Formula; Symmetry; Theory; Remark; Result
monoclinic Zn4IrC3(010) surface; Pc; ML-DFT (r2SCAN); -; WF 4.39 eV
monolayer WS2 contacted by Sb(01-12); -; ML-r2SCAN+rVV10 with HSE06 band edges; this method failed a lab check; n-type Schottky barrier height 0.52 eV
trigonal Ag2GaMn2Ti3Se14; P-3m1; ML-DFT (r2SCAN); -; enthalpy of formation -0.78 eV atom⁻¹
two-layer Cu3S2O6Cl2 slab; -; ML-r2SCAN+rVV10; this method failed a lab check; work of separation 0.252 J m-2